Calculated results with some random noise added

Crystal	Symmetry	System	Functional	Remark	Result
α-Al2O3	-	Si_Al-H_i pair	approximate HSE06	Si_Al–H_i(-2) has rearranged away from the named sites	ε(-1/-2) measured down from the conduction band edge 1.4 eV
HfO2	Pca21	complex of Si substituting for Hf and Y on the Hf site	approximate HSE06	-	transition level below conduction band (0/-1) 4.93 eV
rutile SnO2	P42/mnm	Al occupying one Sn site adjacent to In occupying one Sn site	approximate HSE06	Al_Sn–In_Sn(+2) can rearrange into a lower defect; the host may rearrange around Al_Sn–In_Sn(+2); the host may rearrange around Al_Sn–In_Sn(+1)	+2/+1 thermodynamic level below the CBM 3.05 eV
β-Ga2O3	-	Fe on Ga's site next to Zn on Ga's site	approximate HSE06	-	transition level below conduction band (0/-1) 2.55 eV